Ba2Sb2S5 in P2_1/c by ML-r2SCAN+rVV10 -> negative ratio of transverse to axial strain 0.28
Ba3(BO3)2 in C2/m by ML-r2SCAN meta-GGA -> negative ratio of transverse to axial strain 0.34
Pt2PdGe in C2/m by ML-r2SCAN meta-GGA -> negative ratio of transverse to axial strain 0.39
MnAlCrFe3Si2 in P-3m1 by ML-r2SCAN meta-GGA -> negative ratio of transverse to axial strain 0.24
intermetallic YSc2NiPd2 in P-4m2 by ML-r2SCAN meta-GGA -> negative ratio of transverse to axial strain 0.38
CuGe2O5 in C2/c by ML-r2SCAN meta-GGA -> negative ratio of transverse to axial strain 0.30
intermetallic Y2FeNbMg in P4bm by ML-r2SCAN meta-GGA -> negative ratio of transverse to axial strain 0.28
ScZnAgGa in F-43m by ML-r2SCAN meta-GGA -> negative ratio of transverse to axial strain 0.35
Y3Zn2Si4 in C2/m by ML-r2SCAN meta-GGA -> negative ratio of transverse to axial strain 0.21
rubidium holmium selenide (RbHoSe2) in R-3m by ML-r2SCAN+rVV10 -> negative ratio of transverse to axial strain 0.24
intermetallic RhPd4Zn3 in Pmmm by ML-r2SCAN meta-GGA -> negative ratio of transverse to axial strain 0.36
K3AsO3 in P2_13 by ML-r2SCAN meta-GGA -> negative ratio of transverse to axial strain 0.30